The following values are all machine-learning estimates of the named functional's results, rather than calculations or measurements. Some random noise has been added.

Within the ML-HSE06 approximation, the trapping energy (energy released when the neutral cluster binds one more neutral interstitial) for interstitial Pd added to the dopant-decorated vacancy ZnV in germanium takes the value 3.5 eV.
Here the interstitial-to-cluster binding energy for an extra Na atom between lattice sites bound to a vacant site bordered by four In in substitutional positions in Si (remark: all defects neutral) is given by ML-HSE06 as 1.1 eV.
Using ML-HSE06, we find that the binding energy (drop in energy from two distant neutral defects to one neutral pair) for the Be_Ge substitutional defect paired with a single Si vacancy at nearest-neighbour distance in SiGe is 1.0 eV.
Turning to an interface between ScAl3 (Cu3Au type) and SiGe(001) containing a single O interstitial (remark: an idealized interface), the ML-r2SCAN segregation energy (dopant energy at the best interface site minus that inside the semiconductor) amounts to -2.1 eV.
With exchange and correlation described by ML-r2SCAN, the film-substrate work of separation (including relaxation, with the impurity remaining on the surface where it is more stable) for Rh(111)/WO3(010) (monoclinic tungsten trioxide structure) with C at 1/2 monolayer coverage between film and substrate (remark: not checked against measurements) is 0.5 J/m².
Here the segregation energy per dopant atom for the W interstitial where MgGa2 (relaxed from COD 1523559) meets Ge(001) (remark: an idealized interface) is given by ML-r2SCAN as -2.7 eV.
Checked the ML-r2SCAN dopant segregation energy for In on a host lattice site at an interface site in the Y2In (relaxed from COD 1539401)/Si(111) stack (remark: an idealized interface) and got about -1.5 eV.
Result for interstitial Ta and one F atom in place of a host Si atom side by side in SiGe (F-43m), ML-HSE06 level, neutral complex binding energy: about 2.5 eV.
Q: What is the ML-r2SCAN+rVV10 relaxed separation work (lower of the values for leaving the impurity on the film or on the substrate) for Ta(110) on rock salt-type HfC(001) with N at an areal density of 10.3 nm^-2 trapped beneath the film (remark: this method has passed no lab check, and failed one on pairs that react)? A: about 1.7 J/m².
Modelling the nearest-neighbour pair of an extra Au atom between lattice sites and Cl on the O sublattice in θ-Al2O3 with ML-HSE06, one finds that the binding energy (energy released when two neutral defects form a neutral pair) is about 1.6 eV.
In the ML-r2SCAN description of interstitial Hf at an interface site in the IrSi/SiGe(001) stack (remark: an idealized interface), the bulk-to-interface transfer energy (dopant energy at the best interface site minus that in the semiconductor) is -2.0 eV.
For reference, the ML-r2SCAN bulk-to-interface segregation energy for S on the Si sublattice sitting between the La2Ni3 film and the Si(110) surface (remark: an idealized interface) is -5.0 eV.
